Within ML-r²SCAN+rVV10, Tl(0001) on BN(0001) (layered boron nitride structure) (remark: this method failed a lab check) is found to have a W_sep of 0.34 J m-2. Within ML-r²SCAN+rVV10, Al3Sc(111) bonded to Nb2O5(111) (remark: this method failed a lab check) is found to have a W_sep of 1.43 J m-2. Pt(001) bonded to SnO2(101) was studied in ML-r²SCAN+rVV10 (remark: this method failed a lab check), where its W_sep equals 2.01 J m-2. Within ML-r²SCAN+rVV10, TiAl(101) bonded to B-terminated ScB2(0001) (remark: this method failed a lab check) is found to have a W_sep of 5.64 J m-2. Within ML-r²SCAN+rVV10, CuPd(110) bonded to TiC(001) (remark: this method failed a lab check) is found to have a W_sep of 2.81 J m-2. Ni(111) bonded to SrO(001) was studied in ML-r²SCAN+rVV10 (remark: this method failed a lab check), where its W_sep equals 1.04 J m-2. Within ML-r²SCAN+rVV10, La(111) bonded to B-terminated AlB2(10−14) (remark: this method failed a lab check) is found to have a W_sep of 2.98 J m-2. Ir(001) bonded to TaC(001) was studied in ML-r²SCAN+rVV10 (remark: this method failed a lab check), where its W_sep equals 4.20 J m-2. Within ML-r²SCAN+rVV10, Ti(0001) bonded to CeO2(110) (remark: this method failed a lab check) is found to have a W_sep of 3.61 J m-2. Within ML-r²SCAN+rVV10, Cu(001) bonded to Y2Si2O7(110) (remark: this method failed a lab check) is found to have a W_sep of 0.96 J m-2. In(101) bonded to SrF2(111) was studied in ML-r²SCAN+rVV10 (remark: this method failed a lab check), where its W_sep equals 0.31 J m-2. Rh(111) bonded to Pd2Si(0001) was studied in ML-r²SCAN+rVV10 (remark: this method failed a lab check), where its W_sep equals 3.73 J m-2. Within ML-r²SCAN+rVV10, CuZn(110) bonded to ScN(001) (remark: this method failed a lab check) is found to have a W_sep of 1.30 J m-2. V(110) bonded to LaB6(111) was studied in ML-r²SCAN+rVV10 (remark: this method failed a lab check), where its W_sep equals 3.55 J m-2. Within ML-r²SCAN+rVV10, RuAl(110) bonded to Pd2Si(10−11) (remark: this method failed a lab check) is found to have a W_sep of 3.18 J m-2. Within ML-r²SCAN+rVV10, Sr(001) on Al-ended LiAlO2(101) (γ-LiAlO2 structure) (remark: this method failed a lab check) is found to have a W_sep of 1.62 J m-2.